Surrogate-model predictions

P213 CoSi (100)/Pna21 ZnCl2 (010) stack; estimated r2SCAN+rVV10 (remark: this method failed a lab check: work of separation); work of separation: 0.99 J/m2
R-3m Bi(01-12) on Ibam Na3AgO2(011); estimated r2SCAN+rVV10 (remark: this method failed a lab check: work of separation); work of separation: 0.68 J/m2
Pm-3m PdCu3 (110)/Fd-3m Gd2Sn2O7 (110) stack; estimated r2SCAN+rVV10 (remark: this method failed a lab check: work of separation); work of separation: 1.45 J/m2
F-43m ScAuSn (110)/P-43m Cu3NbS4 (110) stack; estimated r2SCAN+rVV10; work of separation: 1.41 J/m2
Pm-3m MgAu (110)/P21/c Pd7Se2 (001) stack; estimated r2SCAN+rVV10; work of separation: 2.29 J/m2
R-3m PtTe (0001)/C2/m Lu2Si2O7 (110) stack; estimated r2SCAN+rVV10 (remark: this method failed a lab check: work of separation); work of separation: 0.47 J/m2
Pnma ScAlO3 (001)/P2/c YTaO4 (010) stack; estimated r2SCAN+rVV10; work of separation: 1.26 J/m2
R-3m Bi (0001)/P63/m LaBr3 (10-10) stack; estimated r2SCAN+rVV10 (remark: this method failed a lab check: work of separation); work of separation: 0.34 J/m2
P63/mmc Ti (0001)/Fm-3m SrTe (100) stack; estimated r2SCAN+rVV10 (remark: this method failed a lab check: work of separation); work of separation: 1.14 J/m2
Pt (111)/N-terminated ε-Fe2N-type Ta2N (0001) stack; estimated r2SCAN+rVV10 (remark: this method has passed no lab check, and failed one on pairs that react); work of separation: 2.52 J/m2
Fm-3m VN(100) on Fm-3m PrH2(110); estimated r2SCAN+rVV10; work of separation: 1.58 J/m2
P63/mcm Sc5Ge3 (0001)/Fm-3m PrH2 (111) stack; estimated r2SCAN+rVV10; work of separation: 1.57 J/m2
Ca(111) on Si-ended W5Si3(110) (W5Si3 structure); estimated r2SCAN+rVV10 (remark: this method has passed no lab check, and failed one on pairs that react); work of separation: 2.23 J/m2
I4/mmm Gd2BiO2 (103)/Im-3m Mo (110) stack; estimated r2SCAN+rVV10; work of separation: 2.36 J/m2
Im-3m V(100) on Pa-3 PdAs2(110); estimated r2SCAN+rVV10; work of separation: 3.62 J/m2
I41/amd CaCrO4(110) on Fm-3m K2Pt(111); estimated r2SCAN+rVV10; work of separation: 0.49 J/m2
Ba (110)/Ca-terminated orthorhombic perovskite-type CaZrO3 (010) stack; estimated r2SCAN+rVV10 (remark: this method failed a lab check: a work of adhesion's change between two substrates); work of separation: 0.75 J/m2
Bi (0001)/Mo-terminated CuAl2-type Mo2B (001) stack; estimated r2SCAN+rVV10 (remark: this method has passed no lab check, and failed one on pairs that react); work of separation: 2.35 J/m2
Fm-3m Cu (111)/Pnma IrGe (011) stack; estimated r2SCAN+rVV10; work of separation: 2.81 J/m2
P63/mmc AuSn (10-11)/P4132 Nb3Al2C (100) stack; estimated r2SCAN+rVV10; work of separation: 2.73 J/m2
P63/mmc Zr(0001) on P63/mmc LaSeF(0001); estimated r2SCAN+rVV10 (remark: this method failed a lab check: work of separation); work of separation: 1.2 J/m2
P21/c LaVO4 (010)/I-42d AgAlSe2 (110) stack; estimated r2SCAN+rVV10; work of separation: 0.97 J/m2
Pm-3m SrTl(110) on Pnnm PtO2(010); estimated r2SCAN+rVV10 (remark: this method failed a lab check: work of separation); work of separation: 3.87 J/m2
Imm2 Cu2SnTe3 (010)/Pnma CaTiO3 (100) stack; estimated r2SCAN+rVV10 (remark: this method failed a lab check: work of separation); work of separation: 0.36 J/m2